Rb6AuH3Cl2 (space group C2/m) by ML-r²SCAN+rVV10 and HSE06 => clamped-ion dielectric permittivity ε(∞) 2.74
Hf (space group P63/mmc), Cu in dilute solid solution by ML-r2SCAN => heat of solution with respect to the pure elemental solute 0.66 eV